Predictions of a model fitted to DFT for materials that may not exist (not calculations):

| compound | space group | system | method | remark | result |
|---|---|---|---|---|---|
| LiGaO$_2$ | P2$_1$/c | - | ML-DFT (r2SCAN) | - | direction-averaged phonon thermal conductivity of the isotopically pure crystal at room temperature from the Boltzmann transport equation with r2SCAN 14.6 W m⁻¹ K⁻¹ |
| stranskiite (CuZn$_2$(AsO$_4$)$_2$) | - | - | ML-DFT (r2SCAN) | without LO-TO splitting | highest Γ-point phonon frequency 873 cm⁻¹ |
| non-crystalline Hf$_{32.1}$Al$_{5.2}$O$_{43.9}$N$_{18.8}$ | - | - | ML-r2SCAN+rVV10 | a learned potential made the glass | Young's modulus of elasticity 164 GPa |
| SrSn$_{0.25}$Zr$_{0.75}$O$_3$–KNbO$_3$ heterointerface on SrZr$_{0.5}$Hf$_{0.5}$O$_3$(001) | - | - | an ML model of a dielectric-dependent hybrid + SOC | this method failed a lab check | CBM of the second layer relative to the first layer -2.80 eV |
| P-6m2 WN(0001) on I-42d SiO2(101) | - | - | ML-r2SCAN+rVV10 with HSE06 band edges | this method failed a lab check | φ$_{Bn}$ 3.17 eV |
| Y$_3$Si$_5$/BAs(110) Schottky junction | - | - | ML-DFT (r2SCAN) | - | interfacial energy per unit area (γ$_{int}$) 0.14 J m⁻² |
| Ag$_3$Cd (111) | Pm$\bar{3}$m | - | ML-DFT (r2SCAN) | - | vacuum work function 4.40 eV |
| SrSn(YO3)2 | R-3 | - | ML-DFT (r2SCAN) | - | static dielectric constant 13.4 |
| Sr3Cu2O4At2 | I4/mmm | - | ML-r2SCAN+rVV10 | - | E$_{form}$ -1.95 eV atom⁻¹ |
| NiAu$_2$As$_2$ | P$\bar{1}$ | - | ML-r2SCAN+rVV10 | - | G 24.3 GPa |
| non-crystalline Se-Hf (19 at.% Hf, balance Se) | - | - | ML-r2SCAN with HSE06's shift | a learned potential made the glass; this method failed a lab check | estimated optical gap E$_{opt}$ from Tauc extrapolation 1.63 eV |
| inverse perovskite Sr$_3$GeO | Pnma | - | ML-hybrid DFT (HSE06) | - | estimated energy band gap 0.75 eV |
| NiAl(110) on MoN(0001) (δ-MoN structure) | - | - | ML-r2SCAN+rVV10 | this method failed a lab check | interface separation energy 3.00 J m⁻² |
| Ga$_4$GeAs$_2$Se | I$\bar{4}$2m | As-site Si | ML-DD-RSH-CAM | further charges may be stable | (0/-1) CTL above the VBM 0.02 eV |
| SiC(110) (F$\bar{4}$3m) grown on AlGaAs$_2$(100) [zincblende (110)], coincidence cell 2 | - | - | ML-r2SCAN+rVV10 with HSE06 band edges | - | VBM of the film relative to the substrate -0.94 eV |
| V$_3$S(100) on top of Cu$_2$ZnGeSe$_4$(103) | - | - | ML-r2SCAN+rVV10 | this method failed a lab check | work of separation per unit area 2.30 J m⁻² |